Estimated by a model fitted to DFT

estimated r²SCAN+rVV10 run on Fd-3m Ge(111) on I-42d AgInS2(110) finished: interfacial work of separation = 1.1 J/m^2
estimated r²SCAN+rVV10 run on Os(101̄0) on top of K₂Pt(111) (remark: this method failed a lab check: work of separation) finished: interfacial work of separation = 1.8 J/m^2
estimated r²SCAN+rVV10 run on Mo(110) on LaInO3(010) (orthorhombic perovskite structure) (remark: this method failed a lab check: a work of adhesion's change between two substrates) finished: interfacial work of separation = 2.9 J/m^2
estimated r²SCAN+rVV10 run on TaAs(101) on top of Ta₂C(0001) finished: interfacial work of separation = 4.1 J/m^2
estimated r²SCAN+rVV10 run on R-3m KErS2(10-14) on I-42d CdSnAs2(110) finished: interfacial work of separation = 0.5 J/m^2
estimated r²SCAN+rVV10 run on TiRu(100) on top of SrMg(110) finished: interfacial work of separation = 2.7 J/m^2
estimated r²SCAN+rVV10 run on P4/mbm Nb3Si2(111) on I41/amd Sn(100) finished: interfacial work of separation = 2.6 J/m^2
estimated r²SCAN+rVV10 run on P2/c Lu2WO6(001) on Ia-3 Y2O3(110) finished: interfacial work of separation = 2.4 J/m^2
estimated r²SCAN+rVV10 run on ThTe(110) on top of Cu₂SiSe₃(010) (remark: this method failed a lab check: work of separation) finished: interfacial work of separation = 1.6 J/m^2
estimated r²SCAN+rVV10 run on Tl(0001) coating on ThO₂(111) (remark: this method failed a lab check: a work of adhesion's change between two substrates) finished: interfacial work of separation = 0.4 J/m^2
estimated r²SCAN+rVV10 run on TaNi₃(010) on top of Ti₂C(110) finished: interfacial work of separation = 4.9 J/m^2
estimated r²SCAN+rVV10 run on Tl(101̄1) on top of Mg(0001) finished: interfacial work of separation = 1.1 J/m^2
estimated r²SCAN+rVV10 run on Sc(0001) coating on corundum-structured Al₂O₃(0001) (remark: this method failed a lab check: a work of adhesion's change between two substrates) finished: interfacial work of separation = 2.4 J/m^2
estimated r²SCAN+rVV10 run on Er(0001) on top of Bi₂Te₂S(0001) (remark: this method failed a lab check: work of separation) finished: interfacial work of separation = 2 J/m^2
estimated r²SCAN+rVV10 run on P4/mbm Hf3Si2(100) on Fd-3m C(100) (remark: this method failed a lab check: work of separation) finished: interfacial work of separation = 4.8 J/m^2
estimated r²SCAN+rVV10 run on Zr(101̄1) on top of As₂Te₃(201) (remark: this method failed a lab check: work of separation) finished: interfacial work of separation = 3.3 J/m^2
estimated r²SCAN+rVV10 run on TiN(001) coating on TiAl-terminated Ti₃AlN(001) (remark: this method has passed no lab check, and failed one on pairs that react) finished: interfacial work of separation = 2.1 J/m^2
estimated r²SCAN+rVV10 run on TaSb₂(201̄) on top of InBi(102) finished: interfacial work of separation = 0.8 J/m^2
estimated r²SCAN+rVV10 run on F-43m SiC(110) on R-3m Bi2GeTe4(0001) finished: interfacial work of separation = 0.7 J/m^2
estimated r²SCAN+rVV10 run on Pd₁₃Te₃(100) on top of BaHCl(001) (remark: this method failed a lab check: work of separation) finished: interfacial work of separation = 0.7 J/m^2
estimated r²SCAN+rVV10 run on Fm-3m TiN(100) on Fm-3m SrCl2(111) (remark: this method failed a lab check: work of separation) finished: interfacial work of separation = 0.3 J/m^2
estimated r²SCAN+rVV10 run on Zr₂Si(001) on top of Ba₂ZrO₄(001) (remark: this method failed a lab check: work of separation) finished: interfacial work of separation = 1.3 J/m^2
estimated r²SCAN+rVV10 run on Ir(111) on NiGe(011) (MnP structure) (remark: this method has passed no lab check, and failed one on pairs that react) finished: interfacial work of separation = 3.1 J/m^2
estimated r²SCAN+rVV10 run on RbLuO₂(101̄4) on top of InN(101̄0) finished: interfacial work of separation = 1 J/m^2
estimated r²SCAN+rVV10 run on P4/mmm NbIr(100) on R-3 BiI3(0001) (remark: this method failed a lab check: work of separation) finished: interfacial work of separation = 1.3 J/m^2
estimated r²SCAN+rVV10 run on PtGe₂(110) on top of NiAl(110) finished: interfacial work of separation = 2.3 J/m^2
estimated r²SCAN+rVV10 run on Fm-3m Rh(111) on Fm-3m ScB12(111) finished: interfacial work of separation = 5.7 J/m^2
estimated r²SCAN+rVV10 run on ThIr₅(112̄1) on top of TiAl(101) finished: interfacial work of separation = 5 J/m^2
estimated r²SCAN+rVV10 run on Hf₃Si₂(110) on top of Nb₂Se(001) finished: interfacial work of separation = 2.5 J/m^2
estimated r²SCAN+rVV10 run on Fm-3m Rh(100) on F-43m InSb(110) (remark: this method failed a lab check: work of separation) finished: interfacial work of separation = 2.8 J/m^2
estimated r²SCAN+rVV10 run on Fm-3m Ni(111) on Pm-3m TmIn3(111) finished: interfacial work of separation = 3 J/m^2
estimated r²SCAN+rVV10 run on WN(101̄2) on top of Co₂MnSi(111) finished: interfacial work of separation = 4.9 J/m^2